Estimates, from a fitted model

# ML-estimated lattice constant a [Å]; ML-estimated shear modulus G [gigapascals]; ML-estimated Debye characteristic temperature [K]; ML-estimated formation enthalpy [eV/atom]
ZrCo11Ce [I4/mmm, #139]: 7.90, 59, 351, -0.15
GaCa3Na3Sb4 [P63mc, #186]: 9.63, 18.0, 231, -0.77
Au4KF13 [I4/m, #87]: 9.21, 9.7, 166, -1.3
Li0.85CrCdAg0.15F6 [P-31c, #163]: 5.791, 26.4, 347, -2.8
NdMg2Ni7.2Cu1.8 [R-3m, #166]: 5.312, 59, 370, -0.22
CrMnRb2F7 [P3121, #152]: 8.22, 28.3, 342, -3.1
Cu6Tl5 [P63/mcm, #193]: 7.41, 20.1, 169, 0.10
GdKO2 [I41/amd, #141]: 3.790, 48.1, 372, -3.0
Bi2CuEr [P4/nmm, #129]: 4.292, 23.8, 164, -0.48
CdRb2F4 [I4/mmm, #139]: 4.454, 16.8, 254, -2.8
Mg3PrP3 [P63/mmc, #194]: 4.292, 40.1, 399, -1.1
H5Pb3I [P63/mcm, #193]: 8.16, 8.0, 118, 0.11
MgOPrSb [P4/nmm, #129]: 4.284, 38.9, 303, -2.0
OsTi6Se2 [P-62m, #189]: 7.31, 76, 384, -0.79
Cr2TiSi2C [P4/mmm, #123]: 3.443, 118, 638, -0.46
Sr5Si5In [P-6m2, #187]: 7.49, 31.1, 299, -0.51
FeCl7C3NbO6 [P63, #173]: 9.65, 9.5, 218, -1.3
AgNaSr4O8 [I4/mmm, #139]: 6.230, 41.1, 370, -2.1
KNbPb3O6 [R-3c]: 7.72, 25.9, 224, -1.8
AgTi2Sb3 [P-4m2, #115]: 3.922, 41.0, 274, -0.35
Ni2Ba [Fd-3m, #227]: 7.33, 21.1, 184, -0.07
MoSrS4 [P63/mmc]: 6.91, 15.0, 234, -1.1
NiMn4Yb [F-43m, #216]: 7.63, 55, 319, -0.15
CoLiTl2F6 [Fm-3m, #225]: 6.188, 24.2, 249, -2.3
Ca3SbCl3 [Pm-3m, #221]: 5.855, 22.6, 293, -2.2
Mn2SiN [F-43m]: 4.296, 95, 549, -0.44
Sr6Sm2Ti4O17 [P63/mmc]: 5.251, 76, 471, -3.5
RuMnBa2O6 [Fm-3m, #225]: 7.29, 66, 392, -2.3
BeGeSb2 [I-42d]: 5.902, 37.1, 310, 0.00
Er2Mg1.77S0.01Pb [P4/mbm, #127]: 8.56, 31.4, 226, -0.47
InRbTe2 [P63/mmc, #194]: 7.77, 11.0, 144, -0.8
MgDy6Te2 [P-62m, #189]: 8.63, 29.5, 202, -0.77